Predictions of a model fitted to DFT for materials that may not exist:

According to ML-r2SCAN+rVV10 with HSE06 band edges, MgO2H2 (0001) [P-3m1] covered by NbAs (103) [I4_1md] (remark: this method failed a lab check) has an electron barrier of 4.93 eV.
At the ML-r2SCAN+rVV10 with HSE06 band edges level, Ba2ZnAs2 (110) [Ibam] covered by Nb (111) [Im-3m] (remark: this method failed a lab check) shows an electron barrier of 0.21 eV.
At the ML-r2SCAN+rVV10 with HSE06 band edges level, BaAgP (0001) [P6_3/mmc] covered by NbRu (110) [P4/mmm] (remark: this method failed a lab check) shows an electron barrier of 0.85 eV.
At the ML-r2SCAN+rVV10 with HSE06 band edges level, CaTiSiO5 (100) [P2_1/c] covered by TiB2 (10-11) [P6/mmm] (remark: this method failed a lab check) shows an electron barrier of 0.54 eV.
According to ML-r2SCAN+rVV10 with HSE06 band edges, Pd3P2S8 (0001) [P-3m1] covered by CoB (210) [Pnma] (remark: this method failed a lab check) has an electron barrier of 0.73 eV.
At the ML-r2SCAN+rVV10 with HSE06 band edges level, SrP (10-10) [P-62m] covered by Ti5Al2C3 (0001) [R-3m] (remark: this method failed a lab check) shows an electron barrier of 0.21 eV.
According to ML-r2SCAN+rVV10 with HSE06 band edges, NiSi3P4 (102) [I-42m] covered by Ta6S (10-1) [C2/c] (remark: this method failed a lab check) has an electron barrier of 0.47 eV.
According to ML-r2SCAN+rVV10 with HSE06 band edges, Sr2GeSe4 (010) [Ama2] covered by MoSi2 (001) [I4/mmm] (remark: this method failed a lab check) has an electron barrier of 0.95 eV.
According to ML-r2SCAN+rVV10 with HSE06 band edges, I4/mcm Mo5Si3(110) on P2/c MgWO4(010) (remark: this method failed a lab check) has an electron barrier of 0.46 eV.
According to ML-r2SCAN+rVV10 with HSE06 band edges, R-3m PtCoO2(0001) on R-3m GeSb2Te4(0001) (remark: this method failed a lab check) has an electron barrier of -0.04 eV.
According to ML-r2SCAN+rVV10 with HSE06 band edges, As2S3 (010) [P2_1/c] covered by ZrTe2 (0001) [P-3m1] (remark: this method failed a lab check) has an electron barrier of 1.49 eV.
According to ML-r2SCAN+rVV10 with HSE06 band edges, BaSe (100) [Fm-3m] covered by TiRu (111) [Pm-3m] (remark: this method failed a lab check) has an electron barrier of 0.37 eV.
According to ML-r2SCAN+rVV10 with HSE06 band edges, Im-3m Mo(110) on P21/c Ba2TiO4(10-1) (remark: this method failed a lab check) has an electron barrier of 1.71 eV.
At the ML-r2SCAN+rVV10 with HSE06 band edges level, InSe (0001) [P-6m2] covered by Ba2Nb5O9 (001) [P4/mmm] (remark: this method failed a lab check) shows an electron barrier of -0.23 eV.
According to ML-r2SCAN+rVV10 with HSE06 band edges, BaSiN2 (010) [Cmce] covered by W2C (101) [Pbcn] (remark: this method failed a lab check) has an electron barrier of 2.09 eV.
According to ML-r2SCAN+rVV10 with HSE06 band edges, PbTiO3 (100) [P4mm] covered by TaO2 (110) [P4_2/mnm] (remark: this method failed a lab check) has an electron barrier of 0.21 eV.